Approximate values from a learned model for known or invented materials

We ran ML-DFT-HSE06 on NaSiPoO6 (001) in #15 (from the bulk band edges) and found that its ionisation energy is 6.89 eV. We ran ML-r2SCAN+rVV10 with HSE06 band edges on monolayer α-In2Se3 (octahedral In down) on Mo(110) (remark: this method failed a lab check) and found that its Schottky barrier to the conduction band is 0.19 eV.